Estimates from a network trained on simulations for materials that may not exist (not simulated directly).

ML-r2SCAN with HSE06's shift predicts that melt-quenched amorphous Si0.42Al0.36Hf0.22O1.82 (remark: a learned potential made the glass; this method failed a lab check) has a predicted Tauc gap of 6.1 eV.
ML-r2SCAN+rVV10 gives Ge2Pt5 in P-3m1 a predicted energy gap of 0.0 eV.
ML-r2SCAN meta-GGA gives melt-quenched amorphous silicon magnesium oxynitride (Mg/(Si+Mg) = 0.41, N/(N+O) = 0.33) (remark: a learned potential made the glass) a formation energy per atom (ΔEf) of -2.3 eV per atom.
ML-r2SCAN meta-GGA predicts that CaZnIn3 in I4mm has a plasma frequency of 4.7 eV.
ML-r2SCAN+rVV10 gives amorphous As63Al37 oxynitride with 51% N (remark: a learned potential made the glass) a formation energy per atom (E_form) of -1.4 eV per atom.
ML-r2SCAN meta-GGA gives the (101) surface of Ca3SiO5 in I4/mcm (from the bulk band edges) a valence band maximum below the vacuum level of 5.5 eV.
ML-r2SCAN+rVV10 gives orthorhombic Ca8As2S5 in Cmc2_1 a predicted energy gap of 1.3 eV.
an ML model of a dielectric-dependent hybrid + spin-orbit coupling gives the AgTaO3/BaSnO3 interface (substrate: K0.5Na0.5NbO3(001)) (remark: this method failed a lab check) a valence band offset Ev(AgTaO3) − Ev(BaSnO3) of 1.1 eV.
ML-r2SCAN+rVV10 gives melt-quenched amorphous Si0.48Ge0.31Ti0.11P0.1O2.05 (remark: a learned potential made the glass) a density ρ of 2.8 g/cc.
ML-r2SCAN meta-GGA predicts that the hexagonal AgBe7Co4Ti3 (10-11) surface in P-62m has a WF of 4.2 eV.
an ML model of a dielectric-dependent hybrid + spin-orbit coupling gives the SrZrO3/KNbO3 interface (substrate: CaHfO3(001)) (remark: this method failed a lab check) a conduction band offset Ec(KNbO3) − Ec(SrZrO3) of -2.5 eV.
ML-r2SCAN+rVV10 predicts that monoclinic NiCuRb4Se6 in C2/m (at 300 K) has an isotopically pure κph of 0.6 W/mK.
ML-r2SCAN meta-GGA gives tetragonal Cu3Ni12Co in I-4 a predicted energy gap of 0.0 eV.
ML-r2SCAN meta-GGA predicts that rhombohedral Al2GdLaO6 in R32 has a predicted energy gap of 4.4 eV.
ML-r2SCAN meta-GGA gives orthorhombic La4O4MoS2 in Amm2 a mh* of 2.0 m0.
ML-r2SCAN meta-GGA gives crystalline Ni3Mg on amorphous ZrO2 (remark: a learned potential made the glass) a work of separation with slabs frozen at the interface geometry of 2.5 J/m^2.
ML-HSE06 + spin-orbit coupling predicts that the MgSe/GaSb interface (substrate: AlAs0.25Sb0.75(110)) (remark: this method failed a lab check) has a conduction band offset Ec(GaSb) − Ec(MgSe) of -0.1 eV.
ML-r2SCAN meta-GGA predicts that the diamond(100)–AuIn2 interface has a specific interface energy γi of 4.7 J/m^2.
ML-HSE06 hybrid DFT gives the orthorhombic AlBiOTe2 (100) surface in Pca2_1 (from the bulk band edges) a valence band maximum below the vacuum level of 5.2 eV.
ML-r2SCAN+rVV10 gives triclinic TeW7Se16 in P1 a bulk modulus B of 41 GPa.
ML-r2SCAN meta-GGA gives RaPb3O4 in P-3m1 an electronic part of the relative permittivity at the r²SCAN level of 5.0.
ML-r2SCAN+U+rVV10 predicts that orthorhombic C3H9Br3MnN2O2 in Pca2_1 has an electron effective mass m* of 13 m0.
ML-r2SCAN meta-GGA gives triclinic ZnMgGe2F12 in P1 a bulk modulus B of 34 GPa.
ML-DD-RSH-CAM gives Zr_La in rhombohedral LaSrSbTe in R3m (remark: further charges may be stable) a charge-state transition level (+/0) referenced to the VBM of 0.9 eV.
ML-r2SCAN with HSE06 band edges gives the AlN(10-10)–CoSn2 interface (remark: this method failed a lab check) an n-type SBH of 2.8 eV.
an ML model of a learned potential predicts that amorphous Si41Sr37Al22 oxide has a density ρ of 3.3 g/cc.
ML-r2SCAN meta-GGA gives (Ti,Y)Ox-inserted amorphous SiO2/HfO2 (inserted cations: 75% Ti, 25% Y) (remark: a learned potential made the glass; this method failed a lab check; the HfO2 is largely crystalline) a Vt shift of -0.12 V.
ML-r2SCAN meta-GGA predicts that Sc3Hf on amorphous ZrO2 (remark: a learned potential made the glass; this method failed a lab check) has a metal gate effective work function of 3.6 eV.
ML-HSE06 hybrid DFT predicts that AgMg15S16 in Cc has a predicted energy gap of 1.0 eV.
ML-HSE06 hybrid DFT predicts that amorphous Ge16Si29Se55 (remark: a learned potential made the glass) has a predicted band gap Eg excluding band-tail states of 2.4 eV.
ML-r2SCAN meta-GGA predicts that orthorhombic RuV2Hf in Immm has an E_form of -0.3 eV per atom.
ML-r2SCAN meta-GGA gives orthorhombic MnNdB4 in Pbam a plasma frequency of 2.0 eV.